Estimates from a network trained on simulations for materials that may not exist

S8Si3Th (Pmm2, No. 25) by ML-DFT (r2SCAN) -> K0 20.8 GPa